Within ML-r²SCAN, hexagonal Mg2HgTe3 (No. 169) (temperature: 300) is found to have a lattice contribution to the thermal conductivity at 300 K (directional average, single isotope per element, r2SCAN + BTE) of 1.02 W/m·K.